Estimated by a model fitted to DFT

Task: estimate the ML-predicted r2SCAN meta-GGA result for Ta migration by the interstitial mechanism in InGaZnO4 in P2/m (ordered crystalline, charge +3).
Answer: migration barrier 1.1 eV

Q: What does ML-r2SCAN meta-GGA give for Ga_{i} diffusion in GeO2 in P42/mnm (rutile, q=+1)?
A: The migration barrier is 0.8 eV.

Task: estimate the ML-predicted HSE06 hybrid DFT result for Cr_{i} diffusion in LaAlO3 in R-3c (rhombohedral, q=+2).
Answer: migration barrier 1.65 eV

Q: What does estimated r2SCAN meta-GGA give for Si_{i} diffusion in HfO2 in P21/c (monoclinic, q=+2)?
A: The migration barrier is 2.67 eV.

Q: What does surrogate r2SCAN meta-GGA give for the Sc–vacancy pair moving on the Nb sublattice in Nb?
A: The migration barrier is 0.99 eV.

Q: What does surrogate r2SCAN meta-GGA give for Pd_{i} diffusion in InP (q=+1)?
A: The migration barrier is 0.46 eV.

Q: What does surrogate HSE06 hybrid DFT give for the Y–vacancy pair moving on the Si sublattice in SiC in P63mc (4H, q=+1)?
A: The migration barrier is 6.23 eV.

Q: What does ML-predicted r2SCAN meta-GGA give for Sb migration by the interstitial mechanism in Si3N4 in P63/m (β-phase, charge +1)?
A: The migration barrier is 0.11 eV.

Task: estimate the surrogate r2SCAN meta-GGA result for the Ta–vacancy pair moving on the Cd sublattice in CdTe (q=+1).
Answer: migration barrier 1.52 eV

Q: What does surrogate r2SCAN meta-GGA give for W migration by the interstitial mechanism in Al2O3 in R-3c (corundum, charge +1)?
A: The migration barrier is 2.83 eV.

Task: estimate the estimated r2SCAN meta-GGA result for Pd_{i} diffusion in La2O3 in P-3m1 (hexagonal, q=+2).
Answer: migration barrier 1.11 eV

Q: What does ML-estimated r2SCAN meta-GGA give for the Ni–vacancy pair moving on the Ga sublattice in GaAs (q=-2)?
A: The migration barrier is 2.06 eV.

Task: estimate the surrogate HSE06 hybrid DFT result for Zr migration by the interstitial mechanism in WS2 in P63/mmc (bulk 2H, charge 0).
Answer: migration barrier 1.52 eV

Task: estimate the estimated HSE06 hybrid DFT result for W_{i} diffusion in YF3 in Pnma (orthorhombic, q=0).
Answer: migration barrier 1.22 eV

Task: estimate the ML-r2SCAN meta-GGA result for Ta_{i} diffusion in ZrO2 in P42/nmc (tetragonal, q=+2).
Answer: migration barrier 2.09 eV

Task: estimate the surrogate HSE06 hybrid DFT result for Cr_{i} diffusion in SnO in P4/nmm (tetragonal, q=+1).
Answer: migration barrier 0.71 eV

Q: What does estimated r2SCAN meta-GGA give for Se_{i} diffusion in AlN (q=0)?
A: The migration barrier is 1.44 eV.

Task: estimate the ML-predicted r2SCAN meta-GGA result for Mo_{i} diffusion in ZnTe (q=+3).
Answer: migration barrier 1.47 eV

Task: estimate the ML-estimated r2SCAN meta-GGA result for Ru_{i} diffusion in ZnSe (q=+3).
Answer: migration barrier 1.07 eV

Q: What does ML-r2SCAN meta-GGA give for Co_{i} diffusion in Y2O3 in Ia-3 (bixbyite, q=+3)?
A: The migration barrier is 1.54 eV.

Q: What does ML-estimated r2SCAN meta-GGA give for the Cr–vacancy pair moving on the Si sublattice in Si (q=+1)?
A: The migration barrier is 1.53 eV.

Task: estimate the surrogate r2SCAN meta-GGA result for As migration by the vacancy mechanism in TiO2 in P42/mnm (rutile, on O's site, paired with a vacancy of O, charge -1).
Answer: migration barrier 2.53 eV

Task: estimate the ML-r2SCAN meta-GGA result for the Li–vacancy pair moving on the Ga sublattice in GaN (q=-5).
Answer: migration barrier 1.92 eV

Q: What does ML-predicted r2SCAN meta-GGA give for In_{i} diffusion in LiTaO3 in R3c (rhombohedral, q=+1)?
A: The migration barrier is 1 eV.